Estimated by a model fitted to DFT

WSe2 (P63/mmc), mobile interstitial Pd in the +2 charge state, bulk 2H; ML-r2SCAN; activation energy for migration 1.13 eV
BN, diffusing Cd interstitials in charge state +2, hexagonal; ML-predicted r2SCAN; diffusion barrier 0.3 eV
SiC, vacancy-mediated Co_Si (V_Si partner), q = 0, 4H; ML-estimated r2SCAN; migration barrier 4.02 eV
InGaAs2 (P-4m2), tungsten migration by the interstitial mechanism, ordered zinc-blende, charge +4; ML-HSE06; energy barrier for diffusion (excluding formation) 1.53 eV
HfO2 (Pca21), Br_O with a neighbouring V_O in charge state +1, polar orthorhombic; surrogate r2SCAN; rate-limiting migration barrier 2.94 eV
CdTe, C(i)^0, zinc-blende; ML-estimated HSE06; kinetic barrier to long-range diffusion 0.87 eV
Al2O3, Ba on Al moving with a neighbouring V_Al in the -4 charge state, θ-phase; estimated HSE06; energy barrier for diffusion (excluding formation) 2.85 eV
BAs (F-43m), interstitial Ge diffusion, zinc-blende, charge -2; ML-HSE06; kinetic barrier to long-range diffusion 1.71 eV
Ga2O3 (C2/m), Sr on interstitial sites carrying total charge +2, β-phase; ML-estimated r2SCAN; migration barrier 0.82 eV
GaN (P63mc), migration of interstitial manganese, wurtzite, charge +3; estimated r2SCAN; hopping barrier for long-range diffusion 1.33 eV
Si (Fd-3m), Mg migration by the vacancy mechanism, diamond-cubic, on Si's site, paired with a vacancy of Si, charge -1; ML-predicted HSE06; rate-limiting migration barrier 1.91 eV
HfSiO4, interstitial As atom in the +1 charge state, zircon-type; estimated HSE06; hopping barrier for long-range diffusion 0.53 eV